1. Pr3Ni4Ge4 (space group P4/nmm): ML-r²SCAN average interband ε₂ between 800 and 2500 nm 27.9
2. La8Y4Pt3Rh6 (space group P-6m2): ML-r²SCAN average interband ε₂ between 800 and 2500 nm 38.2
3. Ag3ZnGa6 (space group P-3m1): ML-r²SCAN average interband ε₂ between 800 and 2500 nm 75.0
4. La3Ta2N6 (space group I4/mmm): ML-r²SCAN average interband ε₂ between 800 and 2500 nm 1.9
5. Mg2Pd4Ag3 (space group C2/m): ML-r²SCAN average interband ε₂ between 800 and 2500 nm 23.8
6. YNiGa2Al2 (space group Cmcm): ML-r²SCAN average interband ε₂ between 800 and 2500 nm 38.2
7. MoRu4V (space group F-43m): ML-r²SCAN average interband ε₂ between 800 and 2500 nm 76.3
8. La2Be2Ga (space group R-3m): ML-r²SCAN average interband ε₂ between 800 and 2500 nm 36.7
9. CaY5Te6 (space group C2/m): ML-r2SCAN+rVV10 average interband ε₂ between 800 and 2500 nm 7.3
10. Ti3RuC (space group Cmcm): ML-r²SCAN average interband ε₂ between 800 and 2500 nm 39.8
11. RhTe4 (space group P21/c): ML-r2SCAN+rVV10 average interband ε₂ between 800 and 2500 nm 26.3
12. AuLaZn2Si2 (space group P4mm): ML-r²SCAN average interband ε₂ between 800 and 2500 nm 28.1
13. Mg7Cd28BiTe7 (space group Amm2): ML-r²SCAN average interband ε₂ between 800 and 2500 nm 42.9
14. La3Y2Al19Co9Ir (space group Amm2): ML-r²SCAN average interband ε₂ between 800 and 2500 nm 34.9
15. Zr2HfAg (space group P4/mmm): ML-r²SCAN average interband ε₂ between 800 and 2500 nm 45.8
16. SrIrPtGe2 (space group P4/nmm): ML-r²SCAN average interband ε₂ between 800 and 2500 nm 35.0